Machine-learning estimates for real and hypothetical materials (not simulated directly)

Within ML-r2SCAN+rVV10, HfAg2W2S4O3 (F222) is found to have a bulk over shear modulus of 2.66.

Within ML-r²SCAN, Cs2(NH3)H2 (Cm) is found to have a cohesive energy of 2.50 eV/atom.

Within ML-r2SCAN+SOC, C7H4BaFeO5 (P21/c) is found to have a r2SCAN gap with the coupling of 2.46 eV.

Within ML-r²SCAN, HAsO3 (C2/c) (temp. 300 K) is found to have a lattice thermal conductivity of 3.8 W/(m K).

Within ML-r²SCAN, Mg3Ni2IrZn3 (P-62m) is found to have an absorption of a small sphere in water (400 to 700 nm) of 17.1 μm²/μm³.

Within ML-r²SCAN, Y2IrGaC (P4/mmm) is found to have a colour CIELAB (L*) of 76.3.

Within ML-r²SCAN, Mg12AlNi10Ge (P-1) is found to have an interband ε2 (0.5 eV) of 91.

Sr2CaGeS4 (P-3m1) was studied in ML-r2SCAN+rVV10, where its widest phonon gap equals 4 cm-1.

NH4PbF3 (R3c) was studied in ML-r²SCAN, where its total infrared intensity equals 6841 km/mol.

Within ML-r²SCAN, Co8Ni10Ge3B (P3m1) is found to have a cohesive energy of 4.73 eV/atom.

Cs23InS8Br8 (C2) was studied in ML-r2SCANh, where its estimated band gap with spin-orbit coupling equals 2.54 eV.

Within ML-r2SCAN+rVV10 shifted to the HSE06 gap, K6Rb3Ta3Po8Te4 (P21/c) is found to have an onset of direct absorption at 1 per μm of 1.88 eV.